crystal & symmetry & functional & energy separation between the two highest valence bands [eV] \\
\hline
KNbTe4Tl2 & I4 & ML-r2SCAN+rVV10 & 0.261 \\
SrZnAs2O7 & P21/c & ML-r2SCAN & 0.000 \\
AlCa10Ge10NbO50Ti8 & P-1 & ML-r2SCAN & 0.005 \\
CaCuAlS3 & P21/m & ML-r2SCAN & 0.406 \\